Calculated results with some random noise added

compound & symmetry & case & method & result \\
\hline
monoclinic HfO2 & P21/c & Al substituting for Hf next to a Ti atom occupying a Hf site & approximate HSE06 & depth of the 0/-1 level below the CBM 4.41 eV \\
4H-SiC & - & Mg on Si's site next to P on C's site & approximate HSE06 & +1/0 charge-state transition energy above the VBM 0.37 eV \\
β-Ga2O3 & - & In substituting for Ga next to S replacing an O atom & approximate HSE06 & ε(+2/0) − E_V 1.86 eV \\
zinc-blende InP & F-43m & Cd on In's site next to N on P's site & approximate HSE06 & energy lowering upon pairing, Cd_In(-1) + N_P(0) → Cd_In–N_P(-1) -0.02 eV \\